Estimated by a model fitted to DFT

We ran ML-estimated r2SCAN+rVV10 on K (110) (Im-3m) on top of HoS (100) (Fm-3m) and found that its separation work is 0.5 J/m2.
We ran ML-estimated r2SCAN+rVV10 on ZrTe2 (0001) (P-3m1) on top of MgPd (100) (Pm-3m) and found that its separation work is 1.3 J/m2.
When Fm-3m PbSe(111) on Fm-3m SrSe(100) is calculated with ML-estimated r2SCAN+rVV10, the separation work is 0.3 J/m2.
We ran ML-estimated r2SCAN+rVV10 on Li (110) (Im-3m) on top of TaN (10-11) (P-6m2) and found that its separation work is 2.1 J/m2.
When Nb3B2 (100) (P4/mbm) on top of AgScO2 (01-12) (R-3m) is calculated with ML-estimated r2SCAN+rVV10 (remark: this method failed a lab check: work of separation), the separation work is 3 J/m2.
We ran ML-estimated r2SCAN+rVV10 on Ag3Sn (001) (Pmmn) on top of NdCd (100) (Pm-3m) and found that its separation work is 2.2 J/m2.
We ran ML-estimated r2SCAN+rVV10 on CoGe (100) (C2/m) on top of HfO2 (001) (P42/nmc) (remark: this method failed a lab check: work of separation) and found that its separation work is 0.8 J/m2.
When YRh2 (100) (Fd-3m) on top of ThTe (110) (Pm-3m) is calculated with ML-estimated r2SCAN+rVV10, the separation work is 3 J/m2.